Estimated by a model fitted to DFT

At the estimated r2SCAN+rVV10 level, a film of rutile RuO2(101) on bcc Ta(110) shows a W_sep of 5.43 J/m².

According to estimated r2SCAN+rVV10, a film of hexagonal ScTe(10-10) on tetragonal CuAu(110) has a W_sep of 1.08 J/m².

At the estimated r2SCAN+rVV10 level, a film of rock-salt TbAs(100) on phase III KNO3(11-20) (remark: this method failed a lab check: work of separation) shows a W_sep of 0.7 J/m².

At the estimated r2SCAN+rVV10 level, a film of orthorhombic Co2Si(101) on orthorhombic ScSi(010) shows a W_sep of 3.38 J/m².

According to estimated r2SCAN+rVV10, a film of cubic Ir(111) on rhombohedral Al2O3(0001) (remark: this method failed a lab check: work of separation) has a W_sep of 1.85 J/m².

According to estimated r2SCAN+rVV10, a film of PbFCl-type NdOCl(001) on β-YSF(10-10) has a W_sep of 0.57 J/m².

According to estimated r2SCAN+rVV10, a film of hexagonal TaSi2(0001) on rhombohedral Ga2O3(0001) (remark: this method failed a lab check: work of separation) has a W_sep of 1.79 J/m².

At the estimated r2SCAN+rVV10 level, a film of orthorhombic ThSe2(101) on orthorhombic SrGa2Te4(010) shows a W_sep of 0.39 J/m².

According to estimated r2SCAN+rVV10, a film of rock-salt InTe(100) on monoclinic Ir4Si5(001) has a W_sep of 1.33 J/m².

According to estimated r2SCAN+rVV10, a film of orthorhombic Rh2O3(010) on tetragonal Bi2O2Te(112) has a W_sep of 1.49 J/m².

According to estimated r2SCAN+rVV10, a film of rhombohedral SrCN2(11-20) on tetragonal BaTiO3(110) has a W_sep of 1.13 J/m².

At the estimated r2SCAN+rVV10 level, a film of monoclinic Ni3Sn4(100) on tetragonal FePt(001) shows a W_sep of 3.61 J/m².

At the estimated r2SCAN+rVV10 level, a film of δ-ZnCl2(110) on orthorhombic Li2PdO2(011) shows a W_sep of 0.61 J/m².

According to estimated r2SCAN+rVV10, a film of hexagonal V2AlC(0001) on cubic ZnAl2O4(111) (remark: this method failed a lab check: work of separation) has a W_sep of 3.41 J/m².

According to estimated r2SCAN+rVV10, P-3m1 Zr5Te6(10-11) on Cmc21 BaMgF4(010) (remark: this method failed a lab check: work of separation) has a W_sep of 0.36 J/m².

At the estimated r2SCAN+rVV10 level, a film of cubic LaPb3(111) on zircon-type CaCrO4(100) (remark: this method failed a lab check: work of separation) shows a W_sep of 1.06 J/m².

According to estimated r2SCAN+rVV10, a film of α-Ga(111) on cubic Nb3Pt(110) has a W_sep of 3.95 J/m².

According to estimated r2SCAN+rVV10, a film of β-WP2(010) on orthorhombic InI(001) (remark: this method failed a lab check: work of separation) has a W_sep of 0.39 J/m².

According to estimated r2SCAN+rVV10, I4/mmm WSi2(110) on P6/mmm ScB2(10-11) has a W_sep of 3.51 J/m².

At the estimated r2SCAN+rVV10 level, a film of trigonal Sc2C(01-11) on rhombohedral Bi(01-12) shows a W_sep of 1.79 J/m².

At the estimated r2SCAN+rVV10 level, a film of Pd(001) on Pd2Si(10−11) (remark: this method has passed no lab check, and failed one on pairs that react) shows a W_sep of 3.49 J/m².

According to estimated r2SCAN+rVV10, a film of monoclinic TaAs2(10-1) on fcc Co(111) has a W_sep of 2.52 J/m².

At the estimated r2SCAN+rVV10 level, a film of δ-Ni2Si(100) on orthorhombic Gd3GaO6(110) (remark: this method failed a lab check: work of separation) shows a W_sep of 1.4 J/m².

According to estimated r2SCAN+rVV10, a film of triclinic Fe3Al2Si3(001) on tetragonal La2O2Te(101) has a W_sep of 1.39 J/m².

At the estimated r2SCAN+rVV10 level, Bi(0001) on VN(110) (rock salt structure) (remark: this method has passed no lab check, and failed one on pairs that react) shows a W_sep of 1.27 J/m².

According to estimated r2SCAN+rVV10, a film of half-Heusler ZrCoBi(110) on tetragonal CuGaS2(110) has a W_sep of 1.38 J/m².

According to estimated r2SCAN+rVV10, a film of hexagonal Pd2Ge(11-21) on orthorhombic ZrSi(001) has a W_sep of 3 J/m².

According to estimated r2SCAN+rVV10, a film of hexagonal Be(10-10) on tetragonal Ta2Se(001) has a W_sep of 0.65 J/m².

At the estimated r2SCAN+rVV10 level, a film of orthorhombic ZrPtGe(001) on orthorhombic PtGe2(101) shows a W_sep of 2.41 J/m².

At the estimated r2SCAN+rVV10 level, a film of hexagonal MoC(10-10) on tetragonal BaTiO3(110) (remark: this method failed a lab check: work of separation) shows a W_sep of 1.77 J/m².

At the estimated r2SCAN+rVV10 level, a film of monoclinic Ir4Si5(001) on cubic Mo3Si(111) shows a W_sep of 4.84 J/m².

At the estimated r2SCAN+rVV10 level, a film of γ′-Cu3Al(001) on orthorhombic Y3Ge4(001) shows a W_sep of 2.2 J/m².